Properties predicted by machine learning (not calculations):

Within ML-r2SCAN, Ba3Al2Ag4Ru2 in P-43n is found to have a 400–700 nm absorption cross section per volume of a sphere in water in the small-particle limit of 22.9 μm²/μm³.
Zr$_{4}$AlTe$_{2}$ in I4/mcm, no. 140 was studied in ML-r2SCAN, where its 400–700 nm absorption cross section per volume of a sphere in water in the small-particle limit equals 15.9 μm²/μm³.
CaYbZr$_{5}$N$_{7}$ in Cmcm, no. 63 was studied in ML-r²SCAN+rVV10, where its 400–700 nm absorption cross section per volume of a sphere in water in the small-particle limit equals 23.6 μm²/μm³.
Ba6PoS3Br2 in C2/m was studied in ML-r²SCAN+rVV10, where its 400–700 nm absorption cross section per volume of a sphere in water in the small-particle limit equals 3.50 μm²/μm³.
CaIr$_{3}$Al$_{4}$ in P4/mmm, no. 123 was studied in ML-r2SCAN, where its 400–700 nm absorption cross section per volume of a sphere in water in the small-particle limit equals 18.2 μm²/μm³.
Sc$_{2}$MgIn in P4/mmm, no. 123 was studied in ML-r2SCAN, where its 400–700 nm absorption cross section per volume of a sphere in water in the small-particle limit equals 19.6 μm²/μm³.
Within ML-r2SCAN, Mg$_{2}$ZnGa$_{3}$ in Cm, no. 8 is found to have a 400–700 nm absorption cross section per volume of a sphere in water in the small-particle limit of 6.43 μm²/μm³.
Y$_{4}$MgAl$_{4}$Pt$_{3}$ in P6$_{3}$/mmc, no. 194 was studied in ML-r2SCAN, where its 400–700 nm absorption cross section per volume of a sphere in water in the small-particle limit equals 19.4 μm²/μm³.
Within ML-r²SCAN+rVV10, SrEuAsBr in R3m is found to have a 400–700 nm absorption cross section per volume of a sphere in water in the small-particle limit of 5.81 μm²/μm³.
Sc2Se in C2/m was studied in ML-r2SCAN, where its 400–700 nm absorption cross section per volume of a sphere in water in the small-particle limit equals 20.2 μm²/μm³.
Ni$_{3}$Ge in Pm$\bar{3}$n, no. 223 was studied in ML-r2SCAN, where its 400–700 nm absorption cross section per volume of a sphere in water in the small-particle limit equals 17.5 μm²/μm³.
Within ML-r2SCAN, CaHfPd$_{2}$ in P4/mmm, no. 123 is found to have a 400–700 nm absorption cross section per volume of a sphere in water in the small-particle limit of 30.1 μm²/μm³.
Within ML-r2SCAN, BaGa$_{2}$Fe$_{3}$Pt$_{3}$Rh$_{2}$ in P3m1, no. 156 is found to have a 400–700 nm absorption cross section per volume of a sphere in water in the small-particle limit of 14.3 μm²/μm³.
HfV$_{6}$Ga$_{6}$ in Immm, no. 71 was studied in ML-r2SCAN, where its 400–700 nm absorption cross section per volume of a sphere in water in the small-particle limit equals 13.1 μm²/μm³.
Within ML-r²SCAN+U, GaRhTe$_{4}$ in Cmmm, no. 65 is found to have a 400–700 nm absorption cross section per volume of a sphere in water in the small-particle limit of 13.4 μm²/μm³.
Within ML-r2SCAN, Zr$_{6}$CoAl$_{2}$ in P$\bar{6}$2m, no. 189 is found to have a 400–700 nm absorption cross section per volume of a sphere in water in the small-particle limit of 13.6 μm²/μm³.
NdCo₂As₂ in I4/mmm, No. 139 was studied in ML-r2SCAN, where its 400–700 nm absorption cross section per volume of a sphere in water in the small-particle limit equals 17.7 μm²/μm³.
Within ML-r2SCAN, YMg4NbZn in Cmmm is found to have a 400–700 nm absorption cross section per volume of a sphere in water in the small-particle limit of 17.1 μm²/μm³.
GePt2Bi4 in C2/m was studied in ML-r2SCAN, where its 400–700 nm absorption cross section per volume of a sphere in water in the small-particle limit equals 12.9 μm²/μm³.
KSi$_{2}$Sb$_{2}$Ru$_{2}$Au$_{2}$ in P31m, no. 157 was studied in ML-r2SCAN, where its 400–700 nm absorption cross section per volume of a sphere in water in the small-particle limit equals 13.3 μm²/μm³.
Within ML-r2SCAN, TaCr$_{3}$Fe$_{4}$Si$_{3}$Ge in P2$_{1}$/m, no. 11 is found to have a 400–700 nm absorption cross section per volume of a sphere in water in the small-particle limit of 12.3 μm²/μm³.
Within ML-r²SCAN+rVV10, Zr$_{5}$ZnSb$_{2}$ in Cmcm, no. 63 is found to have a 400–700 nm absorption cross section per volume of a sphere in water in the small-particle limit of 16.1 μm²/μm³.
Within ML-r2SCAN, La2Zn2InAg2 in I4/mmm is found to have a 400–700 nm absorption cross section per volume of a sphere in water in the small-particle limit of 21.6 μm²/μm³.
Hf2Au3Al2 in C2/m was studied in ML-r2SCAN, where its 400–700 nm absorption cross section per volume of a sphere in water in the small-particle limit equals 13.8 μm²/μm³.
Within ML-r2SCAN, Mn$_{2}$Mo$_{3}$Si$_{3}$ in I4/mcm, no. 140 is found to have a 400–700 nm absorption cross section per volume of a sphere in water in the small-particle limit of 11.9 μm²/μm³.
DyCuAl in P$\bar{6}$2m, no. 189 was studied in ML-r2SCAN, where its 400–700 nm absorption cross section per volume of a sphere in water in the small-particle limit equals 16.4 μm²/μm³.
V$_{2}$GaFeBi$_{2}$O$_{12}$ in P4$_{2}$/m, no. 84 was studied in ML-r2SCAN, where its 400–700 nm absorption cross section per volume of a sphere in water in the small-particle limit equals 10.1 μm²/μm³.
Within ML-r²SCAN+U, Ni$_{3}$Sb(PO$_{4}$)$_{4}$ in Pm, no. 6 is found to have a 400–700 nm absorption cross section per volume of a sphere in water in the small-particle limit of 5.17 μm²/μm³.
Within ML-r2SCAN, Al3In4Ag24Pt8 in Cmmm is found to have a 400–700 nm absorption cross section per volume of a sphere in water in the small-particle limit of 25.4 μm²/μm³.
MgZrMn2Al4Pt8 in Pmm2 was studied in ML-r2SCAN, where its 400–700 nm absorption cross section per volume of a sphere in water in the small-particle limit equals 16.2 μm²/μm³.
Within ML-r2SCAN, BaMg$_{17}$In$_{7}$Cu$_{2}$Rh$_{2}$ in P$\bar{3}$m1, no. 164 is found to have a 400–700 nm absorption cross section per volume of a sphere in water in the small-particle limit of 12.7 μm²/μm³.
Within ML-r²SCAN+rVV10, Y$_{3}$PTe$_{3}$ in P6$_{3}$/mmc, no. 194 is found to have a 400–700 nm absorption cross section per volume of a sphere in water in the small-particle limit of 8.54 μm²/μm³.